# Output of a DFT surrogate for real and hypothetical materials (not first-principles results)

Within ML-r²SCAN+rVV10, orthorhombic BiTi8O7(010)/orthorhombic SrCaSi(001) (remark: this method failed a lab check) is found to have a work of separation of 1.1 J/m².

Within ML-DFT-HSE06, the (10-11) surface of K3Nb3O6(AcO3)2 (P-62m) (from the bulk band edges) is found to have an ionization energy of 6.0 eV.

Within ML-DFT-r2SCAN, Ag3NCrO3 (R3c, no. 161) is found to have a static permittivity of 10.

Within ML-r²SCAN with HSE06 band edges, a native barium interstitial in BaO (baria) (P63mc, no. 186) (remark: further charges may be stable) is found to have a transition level above valence band (+1/0) of 3.4 eV.

Within ML-r²SCAN+rVV10, glassy Al–H (94 at.% Al and 6 at.% H, ρ = 2.196 g/cm³) (remark: a learned potential made the glass) is found to have a formation energy of 0.1 eV/atom.

Be2Si2As3P (C2, no. 5) was studied in ML-DFT-r2SCAN, where its electronic permittivity by r2SCAN equals 9.

AgPH (P21) was studied in ML-r²SCAN+rVV10, where its hole mass equals 0.5 m_e.

PdIrZn4Si2 (P-6m2, no. 187) was studied in ML-DFT-r2SCAN, where its predicted band gap equals 0.0 eV.

cubic GeTe(100)/trigonal Ho2O2Se(0001) was studied in ML-r²SCAN+rVV10 (remark: this method failed a lab check), where its work of separation equals 0.5 J/m².

melt-quenched amorphous Fe–Ni–B (33 at.% Fe, 31 at.% Ni and 36 at.% B) was studied in ML-DFT-r2SCAN (remark: a learned potential made the glass), where its density equals 7.4 g/cm³.

A dilute Ag impurity in Ir (iridium) (Fm-3m, no. 225) was studied in ML-DFT-r2SCAN, where its heat of solution from its element equals 1.6 eV.

BaGe(AlO3)2 (R-3, no. 148) was studied in ML-DFT-HSE06, where its electronic permittivity equals 2.9.